ML estimates for possibly hypothetical materials (not calculations)

the interface between Fe2CuGe2 and SiGe(110) was studied in ML-r2SCAN with HSE06 band edges (remark: this method failed a lab check), where its electron injection barrier equals 0.65 eV.